Machine-learning estimates, not calculations

crystal, method, remark, result
Cr(110) on fluorite-structured CoSi₂(111), ML-estimated r2SCAN+rVV10, "this method has passed no lab check, and failed one on pairs that react", interfacial cleavage energy 3.9 J m-2
Fd-3m ZnAl2O4(110) on Cmce BaB2Se6(001), ML-estimated r2SCAN+rVV10, -, work of separation (WoS) 0.67 J m-2
I4₁/amd Mo₂N(001) on a P4/mmm Sr₂Nb₅O₉(001) substrate, ML-estimated r2SCAN+rVV10, -, work of separation (WoS) 2.91 J m-2
Pnnm FeP₂(001) on a C2/c SnNb₂O₆(100) substrate, ML-estimated r2SCAN+rVV10, -, work of separation (WoS) 1.18 J m-2
P-6m2 NbN(10-11) on a P2₁/m Ir₄Si₅(100) substrate, ML-estimated r2SCAN+rVV10, -, work of separation (WoS) 3.18 J m-2
Fm-3m Co₂FeGa(100) on a F-43m GaSb(100) substrate, ML-estimated r2SCAN+rVV10, this method failed a lab check: work of separation, work of separation (WoS) 2.17 J m-2
P4/mbm Nb₃B₂(111) on a F-43m LiAlSi(110) substrate, ML-estimated r2SCAN+rVV10, this method failed a lab check: work of separation, work of separation (WoS) 2.84 J m-2
I4/mmm MoSi₂(001) on an I222 Ag₂BaSnSe₄(001) substrate, ML-estimated r2SCAN+rVV10, this method failed a lab check: work of separation, work of separation (WoS) 1.08 J m-2